Estimates for ideal, clean interfaces

Calculations on rutile IrO2(100) on trigonal Hf2N2S(0001) with surrogate r²SCAN+rVV10 (remark: this method failed a lab check: work of separation) yield a work of separation of 2.62 J/m².